Formula & Symmetry & Theory & Shear modulus [GPa] \\
\hline
(NH₄)₆Zn₆TlF₂₁ & R-3, no. 148 & ML-r²SCAN+rVV10 & 24.4 \\